Machine-learning estimates for known or invented materials (not first-principles results):

Q: What does ML-r2SCAN+rVV10 give for amorphous As46La43Al11 oxide (remark: a learned potential made the glass)?
A: The density is 5.17 g/cm³.

Task: estimate the ML-r2SCAN+rVV10 result for a-ZrPSiHfON (12 at.% Zr, 11.6 at.% P, 10.6 at.% Si, 1.1 at.% Hf, 41.4 at.% O and 23.3 at.% N) (remark: a learned potential made the glass).
Answer: density 3.92 g/cm³

Task: estimate the ML-r2SCAN+rVV10 result for amorphous Ge42Sn41W17 oxide (remark: a learned potential made the glass).
Answer: density 5.34 g/cm³

Q: What does ML-r2SCAN+rVV10 give for amorphous Ag45Ge19Se12Te24 (remark: a learned potential made the glass)?
A: The density is 7.10 g/cm³.